Machine-learning estimates, not calculations

Cu (100) (Fm3̄m)/SmSF (001) (P4/nmm) stack / estimated r²SCAN+rVV10 (remark: this method failed a lab check: work of separation) / work per unit area to separate the interface into two free surfaces: 1.3 J/m^2